Approximate values from a learned model for materials that may not exist

Crystal & Space group & Functional & Remark & Result \\
\hline
a-Zr$_{0.53}$Hf$_{0.25}$Al$_{0.22}$O$_{1.89}$ & - & ML-r2SCAN+rVV10 & a learned potential made the glass & average distance between bonded atoms 2.073 Å \\
Co4Zr3TiO12 & Pm & ML-r2SCAN shifted to the HSE06 gap & - & Abbe number V$_{d}$ 24.4 \\